{"formula": "Ba₂CaPdO₆", "sg": "Fm3̄m", "xc": "ML-r²SCAN", "resistivity times mean free path [×10⁻¹⁶ Ω m²]": 41.9}
{"formula": "MnZn₇Bi₂As₂", "sg": "I4/mmm", "xc": "ML-r²SCAN", "resistivity times mean free path [×10⁻¹⁶ Ω m²]": 30.2}
{"formula": "Ba₆Bi₅Rh₄", "sg": "P3m1", "xc": "ML-r2SCAN+rVV10", "resistivity times mean free path [×10⁻¹⁶ Ω m²]": 38.8}
{"formula": "La₂Ag₂Al₃", "sg": "C2/m", "xc": "ML-r²SCAN", "resistivity times mean free path [×10⁻¹⁶ Ω m²]": 19.9}
{"formula": "Sr₂Pt₃Zr₅", "sg": "Ibam", "xc": "ML-r²SCAN", "resistivity times mean free path [×10⁻¹⁶ Ω m²]": 29.9}
{"formula": "Sr₄Pt₂Cu", "sg": "R3̄m", "xc": "ML-r²SCAN", "resistivity times mean free path [×10⁻¹⁶ Ω m²]": 25.1}
{"formula": "SrSc₄Y₃Te₈", "sg": "R3̄m", "xc": "ML-r2SCAN+rVV10", "resistivity times mean free path [×10⁻¹⁶ Ω m²]": 16.7}
{"formula": "Sc₃VN", "sg": "Pm3̄m", "xc": "ML-r²SCAN", "resistivity times mean free path [×10⁻¹⁶ Ω m²]": 28.5}
{"formula": "SrCaNiGa", "sg": "R3m", "xc": "ML-r2SCAN+rVV10", "resistivity times mean free path [×10⁻¹⁶ Ω m²]": 15.0}
{"formula": "Fe₃CoRu₂W₂", "sg": "Amm2", "xc": "ML-r²SCAN", "resistivity times mean free path [×10⁻¹⁶ Ω m²]": 14.2}
{"formula": "LaScPd", "sg": "P4/nmm", "xc": "ML-r²SCAN", "resistivity times mean free path [×10⁻¹⁶ Ω m²]": 12.0}
{"formula": "RbAu₂In₃", "sg": "P6̄2m", "xc": "ML-r²SCAN", "resistivity times mean free path [×10⁻¹⁶ Ω m²]": 19.8}
{"formula": "Sr2Ca3Au15", "sg": "Cmcm", "xc": "ML-r²SCAN", "resistivity times mean free path [×10⁻¹⁶ Ω m²]": 22.4}
{"formula": "Cr₅Ge₃", "sg": "P6₃22", "xc": "ML-r²SCAN", "resistivity times mean free path [×10⁻¹⁶ Ω m²]": 33.4}
{"formula": "Mg₂NiAu₄Zn", "sg": "R3m", "xc": "ML-r²SCAN", "resistivity times mean free path [×10⁻¹⁶ Ω m²]": 11.3}
{"formula": "La₄ZnNi₃Pt₄Rh", "sg": "R3̄", "xc": "ML-r²SCAN", "resistivity times mean free path [×10⁻¹⁶ Ω m²]": 25.5}